Surrogate-model predictions

tetragonal CoPt(001)/orthorhombic Na3AgO2(001) junction | ML-estimated r²SCAN+rVV10 (remark: this method failed a lab check: work of separation) | ideal work of separation (W_sep): 0.72 J m⁻²
cubic YSe(100)/orthorhombic Nb5B6(010) junction | ML-estimated r²SCAN+rVV10 | ideal work of separation (W_sep): 2.06 J m⁻²
monoclinic Cu6Sn5(001)/tetragonal Sr2ZnN2(001) junction | ML-estimated r²SCAN+rVV10 (remark: this method failed a lab check: work of separation) | ideal work of separation (W_sep): 1 J m⁻²
tetragonal In(101)/rhombohedral MgB9N(0001) junction | ML-estimated r²SCAN+rVV10 (remark: this method failed a lab check: work of separation) | ideal work of separation (W_sep): 1.28 J m⁻²